Approximate values from a learned model for possibly hypothetical materials:

Compound & Theory & Remark & Result \\
\hline
non-crystalline Al–N (90 at.% Al and 10 at.% N, mass density 2.044 g cm⁻³) & ML-r²SCAN+rVV10 & a learned potential made the glass & energy of formation ΔEf -0.04 eV/atom \\
Nb3Os contact on GaN(0001) & ML-DFT (r2SCAN) & - & interface energy E_int 1.02 J/m2 \\